About these data: all values are estimated by a machine-learned model of the named method and are neither calculated nor measured. Some random noise has been added.

Estimated binding energy (cost of moving the two defects far apart, all species neutral) for the first-neighbour pair formed by F occupying one S site and a single B adatom in single-layer WS₂ (ML-predicted DFT-HSE06): 3.58 eV.
The bulk-to-interface segregation energy that ML-predicted DFT-r2SCAN assigns to a single Cr interstitial sitting between the Cu film and the Si(001) surface (remark: an idealized interface) is -1.26 eV.
The ML-predicted DFT-HSE06 data give the binding energy E_b (neutral pair from neutral constituents, positive means attraction) for Re on Ge's site next to interstitial F in zinc-blende SiGe (F-43m, an ordered alloy) as 1.2 eV.
What does ML-predicted DFT-HSE06 give for the sequential binding energy (energy with which the preformed neutral cluster holds one further neutral interstitial) of the complex formed when the N_i defect joins a monovacancy with three Bi substituted in its first shell in diamond-cubic germanium (No. 227)? 1.57 eV.
ML-predicted DFT-r2SCAN interface segregation energy (referenced to the dopant inside the semiconductor, negative if the best interface site attracts it) for Be at a site normally held by Si at the Si(111) face beneath a layer of HfH₂ (remark: an idealized interface): -1.8 eV.
Q: What is the ML-predicted DFT-r2SCAN segregation energy (best interface site versus semiconductor bulk, negative values favour pile-up) for a-Ho₀.₇Si₀.₃O₁.₄₁N₀.₁₆ on Ge(001) with the F interstitial at the interface (remark: an idealized interface; a learned potential made the glass)? A: about -2.4 eV.
In the case of the Si-W pair (Si_{Ga}–Wᵢ) in zinc-blende gallium antimonide, the complex binding energy (positive = bound) for neutral defects from ML-predicted DFT-HSE06 is about 0.4 eV.
If ML-predicted DFT-HSE06 is used for Y on Ge's site next to interstitial Zr in zinc-blende SiGe (F-43m, an ordered alloy), the resulting binding energy (positive if they attract) (between neutral defects) is 2.28 eV.
For the defect in diamond cubic Si (Fd3̄m, no. 227) made by adding the Cl_i defect to a vacancy whose nearest neighbours include three Be (remark: all defects neutral), the stepwise interstitial binding energy at the ML-predicted DFT-HSE06 level of theory is about 5.4 eV.
The short answer is that the ML-predicted DFT-HSE06 binding energy (positive if they attract) (between neutral defects) for a substitutional W impurity paired with a substitutional S impurity in Si is 1.68 eV.
Using ML-predicted DFT-HSE06, we find that the incremental binding energy (separate cluster and interstitial minus the combined complex, all neutral) for interstitial C attached to the C4V cluster in diamond-cubic Ge is 3.8 eV.
With the ML-predicted DFT-r2SCAN functional, the segregation energy (best interface site versus semiconductor bulk, negative values favour pile-up) for Sb occupying one Si site at the Si(111) face beneath a layer of BaGe (remark: an idealized interface) works out to -0.9 eV.
For the interface segregation energy (lowest-energy interface site minus semiconductor bulk site) of an interface between Ag₃Sb and Si(111) containing an extra Pt atom between lattice sites (remark: an idealized interface), ML-predicted DFT-r2SCAN yields -1.4 eV.
Q: What is the ML-predicted DFT-HSE06 pairwise binding energy for the Se-on-S substitution as a nearest neighbour of one Li atom adsorbed on the sheet in single-layer MoS₂ (remark: all defects neutral)? A: 0.7 eV.
If ML-predicted DFT-r2SCAN is used for Mg(0001) on LaB₆(111) (calcium hexaboride type) with F at a dose of 1.3e15 cm^-2 between them (remark: not checked against measurements), the resulting relaxed separation work (lower of the values for leaving the impurity on the film or on the substrate) is 0.4 J/m2.
Next is a Si-site vacancy next to Mn replacing Hf in hafnon (hafnium orthosilicate), where ML-predicted DFT-HSE06 puts the pair binding energy for neutral pair from neutral constituents (positive if bound) at 2.73 eV.
What does ML-predicted DFT-HSE06 give for the binding energy (neutral defects, positive if bound) of Cr on C's site next to interstitial Fe in C (Fd-3m)? about 5.0 eV.
Density functional theory with ML-predicted DFT-HSE06 puts the complex binding energy for neutral pair from neutral constituents (isolated defects minus complex) for a Sn–Nb defect pair (SnSi–NbSi) in quartz (silicon dioxide) (P3221) at 0.8 eV.
